Estimates, from a fitted model

Columns: ML-estimated energy gap [electronvolts]; ML-estimated energy of formation [eV atom⁻¹]; ML-estimated static permittivity
GdMgAgP2, 1.05, -0.93, 22
CaSrZnSb2, 0.62, -0.90, 18
Y0.5Eu0.5BiS2O9, 3.17, -2.06, 12
Sn0.67Cd0.33O2, 3.03, -1.65, 11
Tl2MgSnSe0.8S3.2 [I-4], 1.98, -0.73, 26
CoGd2Ba2S6, 1.67, -2.05, 18
In0.02Ga0.98As, 1.38, -0.41, 13
ZnBr2O6, 4.87, -0.36, 7.1
CsB2F7, 10.68, -3.14, 4.0
Sc1.5Al0.5O3, 6.21, -3.83, 13
BPH4S4NF, 3.78, -0.69, 5.4
Rb2SiGe2S7, 3.08, -0.95, 8.0
GaAs0.3Sb0.7, 0.68, -0.27, 15
FeNd4NaO8, 2.58, -3.17, 23
Cd2I3Cl, 3.72, -0.85, 10
Ba0.9Sr0.1Ho2O4, 5.08, -3.67, 19
Na2.8K0.2GaP2O8, 5.95, -2.54, 7.3
Li3VSn2S8, 1.44, -0.92, 11
monoclinic Hf0.41Zr0.59Cl4 [P2/c, monoclinic], 4.53, -2.05, 5.9
Cd3Gd2Rb12AsBr21, 3.57, -1.81, 6.7
orthorhombic CoYS3 [Pnma, orthorhombic], 0.74, -1.40, 17
AlCdAsSe, 2.06, -0.67, 10
KIO2, 2.56, -1.08, 6.5
Rb1.54Cu0.53Zr7.47O16, 3.26, -3.50, 19